{"compound": "KAgUSe3", "space_group": "Cmcm", "system": "temperature: 300 K", "method": "ML-r2SCAN+rVV10", "lattice thermal conductivity at a grain size of 100 nm [W/m-K]": 1.14}
{"compound": "BaAl2Sb2O7", "space_group": "R32", "system": "temperature: 300 K", "method": "ML-r2SCAN meta-GGA", "lattice thermal conductivity at a grain size of 100 nm [W/m-K]": 2.08}
{"compound": "Cu4OF6", "space_group": "P42/nmc", "system": "at 300 K", "method": "ML-r2SCAN meta-GGA", "lattice thermal conductivity at a grain size of 100 nm [W/m-K]": 3.18}
{"compound": "Pd2SeS", "space_group": "P-4m2", "system": "temperature: 300 K", "method": "ML-r2SCAN meta-GGA", "lattice thermal conductivity at a grain size of 100 nm [W/m-K]": 10.8}
{"compound": "Ac2Ce2Si4S7O7", "space_group": "P-1", "system": "temperature: 300 K", "method": "ML-r2SCAN meta-GGA", "lattice thermal conductivity at a grain size of 100 nm [W/m-K]": 1.06}
{"compound": "Ca3P4", "space_group": "Fdd2", "system": "temperature: 300 K", "method": "ML-r2SCAN+rVV10", "lattice thermal conductivity at a grain size of 100 nm [W/m-K]": 2.45}
{"compound": "SnGeSi2", "space_group": "I-42d", "system": "temperature: 300 K", "method": "ML-r2SCAN meta-GGA", "lattice thermal conductivity at a grain size of 100 nm [W/m-K]": 13.6}
{"compound": "Sr2Mn2Sb2O", "space_group": "P63/mmc", "system": "temperature: 300 K", "method": "ML-r2SCAN+rVV10", "lattice thermal conductivity at a grain size of 100 nm [W/m-K]": 3.35}
{"compound": "Ba2HgCuCr2F14", "space_group": "C2/c", "system": "at 300 K", "method": "ML-r2SCAN+U", "lattice thermal conductivity at a grain size of 100 nm [W/m-K]": 0.97}
{"compound": "NaSrHfTaO6", "space_group": "Pc", "system": "temperature: 300 K", "method": "ML-r2SCAN meta-GGA", "lattice thermal conductivity at a grain size of 100 nm [W/m-K]": 2.26}
{"compound": "ZnYRhO4", "space_group": "Imma", "system": "temperature: 300 K", "method": "ML-r2SCAN meta-GGA", "lattice thermal conductivity at a grain size of 100 nm [W/m-K]": 6.9}
{"compound": "SrCd7S8", "space_group": "F-43m", "system": "temperature: 300 K", "method": "ML-r2SCAN+rVV10", "lattice thermal conductivity at a grain size of 100 nm [W/m-K]": 2.38}
{"compound": "LiMn5Te6", "space_group": "Pm", "system": "at 300 K", "method": "ML-r2SCAN meta-GGA", "lattice thermal conductivity at a grain size of 100 nm [W/m-K]": 1.03}
{"compound": "MgZn2(VO4)2", "space_group": "P21/c", "system": "at 300 K", "method": "ML-r2SCAN meta-GGA", "lattice thermal conductivity at a grain size of 100 nm [W/m-K]": 1.78}
{"compound": "SmCrO4F", "space_group": "P21/c", "system": "temperature: 300 K", "method": "ML-r2SCAN meta-GGA", "lattice thermal conductivity at a grain size of 100 nm [W/m-K]": 1.50}
{"compound": "Au3Sn2Ge3As6", "space_group": "I-43m", "system": "at 300 K", "method": "ML-r2SCAN meta-GGA", "lattice thermal conductivity at a grain size of 100 nm [W/m-K]": 0.49}
{"compound": "Ca3BiO3Cl3", "space_group": "Pnma", "system": "temperature: 300 K", "method": "ML-r2SCAN meta-GGA", "lattice thermal conductivity at a grain size of 100 nm [W/m-K]": 0.72}
{"compound": "SnGeC2", "space_group": "I-42d", "system": "at 300 K", "method": "ML-r2SCAN meta-GGA", "lattice thermal conductivity at a grain size of 100 nm [W/m-K]": 25.3}
{"compound": "MgW6O13", "space_group": "R-3", "system": "temperature: 300 K", "method": "ML-r2SCAN meta-GGA", "lattice thermal conductivity at a grain size of 100 nm [W/m-K]": 5.6}
{"compound": "RaRh2O4", "space_group": "Fd-3m", "system": "at 300 K", "method": "ML-r2SCAN meta-GGA", "lattice thermal conductivity at a grain size of 100 nm [W/m-K]": 7.1}
{"compound": "RaZrCl6", "space_group": "P21/c", "system": "at 300 K", "method": "ML-r2SCAN meta-GGA", "lattice thermal conductivity at a grain size of 100 nm [W/m-K]": 0.46}
{"compound": "Sr2ScTaN4", "space_group": "Pmn21", "system": "temperature: 300 K", "method": "ML-r2SCAN meta-GGA", "lattice thermal conductivity at a grain size of 100 nm [W/m-K]": 4.9}
{"compound": "Cu3Ni3O8", "space_group": "Fm-3m", "system": "temperature: 300 K", "method": "ML-r2SCAN meta-GGA", "lattice thermal conductivity at a grain size of 100 nm [W/m-K]": 7.9}
{"compound": "F", "space_group": "Pnnm", "system": "temperature: 300 K", "method": "ML-r2SCAN meta-GGA", "lattice thermal conductivity at a grain size of 100 nm [W/m-K]": 3.06}